Estimated by a model fitted to DFT

estimated r2SCAN+rVV10 gives hexagonal Ta₄AlC₃(0001) on an orthorhombic PtF₄(010) substrate (remark: this method failed a lab check: work of separation) an interface separation energy of 5.73 J/m2.

estimated r2SCAN+rVV10 gives P63/mmc WSe2(0001) on R-3 MgPdF6(0001) an interface separation energy of 0.46 J/m2.

estimated r2SCAN+rVV10 gives P-3m1 Ge2Sb2Te5(0001) on P63/mmc GaS(0001) an interface separation energy of 0.22 J/m2.

estimated r2SCAN+rVV10 predicts that Ir(001) bonded to TiSi-terminated Mn5Si3-type Ti₅Si₃(0001) (remark: this method has passed no lab check, and failed one on pairs that react) has a work of interfacial separation per unit area of 5.4 J/m2.